# Properties predicted by machine learning for known or invented materials (not calculations)

| Formula | Symmetry | Method | Result |
|---|---|---|---|
| Y18Ta12Ag3Ge12S7 | R3m | ML-r2SCAN meta-GGA | estimated band gap 0.00 eV |
| Sr2GeS3 | Aea2 | ML-r2SCAN+rVV10 | hole mass 0.69 m_e |